Estimates, from a fitted model

# ML-estimated bandgap [eV]; ML-estimated Young's modulus [gigapascals]; ML-estimated compression modulus [GPa]
NaGa$_3$Se$_5$, 2.80 37.7 29
Cs$_2$CdSi$_2$Se$_6$, 2.75 24.3 17
Cs$_{0.06}$Rb$_{1.94}$SI$_6$, 1.53 16.0 13
K$_2$NaTmBr$_6$, 5.29 21.5 16
Cd$_{0.99}$Zn$_{0.01}$Br$_2$ [R$\bar{3}$m], 4.70 26.7 22
Ca2MgN2, 2.44 125 90
Cs2AgBi0.38Sb0.62Br6, 2.14 23.1 23
RbMg4As3, 1.46 49.3 32